Estimates, from a fitted model

# ML-estimated microhardness [gigapascals]
La0.96Ce0.04Pt: 2.27
Li5InS4: 2.02
hexagonal Al4GeC4 (space group P6_3mc, hexagonal): 9.9
V3Cl: 5.3
MgSi0.94S0.06N2Yb0.02O0.03: 15.7
Fe17B2: 8.2
Sb4SiZr8.25O0.75: 7.5
ScZn9Ni3: 4.95
Tm4Ba5Si6: 3.09
Al8InGa2Sb11: 3.77
Co8.7Fe0.3Te8: 4.02
Yb3Ga5O12: 13.8
Fe3B5O12: 14.8
Nb0.5Ni2.5: 4.95
Fe0.89Os0.08Rh0.03As1.8Sb0.2: 8.1
Ti0.5508Ta0.5292Nb0.9Cr4.02: 9.3
Co0.8802As0.0978Ru0.026Pt0.006Ni0.006Te: 3.61
Al9ZnNi10: 2.93
Ta0.06V0.94C: 31.2
YbGa3C3: 10.4
Ca0.4Cd0.6Cr2O4: 11.6
cubic TmTe12 (space group Fm-3m, cubic): 0.95
Li4Gd2Ru4O13: 9.0
Ti3SiGe2: 10.5
CeAlSi0.76Ge0.24: 4.76
HfZrTiVPd: 5.2
CoWMgB2: 13.9
Ti0.34Mo0.66C: 27.2
Zn4GeC3: 5.5
Ho4.3Al8.7Ru: 5.9
TaMoC2: 18.6
V0.43Mn1.72Ir5Si2: 8.2